Machine-learning estimates, not calculations

When R-3c Ga2O3(10-11) on Pnma Ca2Ge(100) is calculated with estimated r²SCAN+rVV10, the work of separation W_sep is 2.39 J/m2.

When the PtP2 (110) [Pa-3]/NdScO3 (100) [Pnma] interface is calculated with estimated r²SCAN+rVV10, the work of separation W_sep is 1.45 J/m2.

When the Pd (100) [Fm-3m]/Co3O4 (110) [Fd-3m] interface is calculated with estimated r²SCAN+rVV10 (remark: this method failed a lab check: work of separation), the work of separation W_sep is 2.11 J/m2.

We ran estimated r²SCAN+rVV10 on the Li2CN2 (101) [I4/mmm]/ZrS2 (0001) [P-3m1] interface and found that its work of separation W_sep is 0.38 J/m2.

When the SiTe2 (10-10) [P-3m1]/Dy2O2Te (101) [I4/mmm] interface is calculated with estimated r²SCAN+rVV10 (remark: this method failed a lab check: work of separation), the work of separation W_sep is 0.58 J/m2.

When the Mo3B2 (201) [P4/mbm]/Sr2NI (10-14) [R-3m] interface is calculated with estimated r²SCAN+rVV10 (remark: this method failed a lab check: work of separation), the work of separation W_sep is 1.21 J/m2.

We ran estimated r²SCAN+rVV10 on the ThNi2 (0001) [P6/mmm]/GdTaO4 (010) [P2/c] interface (remark: this method failed a lab check: work of separation) and found that its work of separation W_sep is 1.77 J/m2.

We ran estimated r²SCAN+rVV10 on the CoGa3 (111) [P42/mnm]/KDyS2 (10-14) [R-3m] interface (remark: this method failed a lab check: work of separation) and found that its work of separation W_sep is 0.86 J/m2.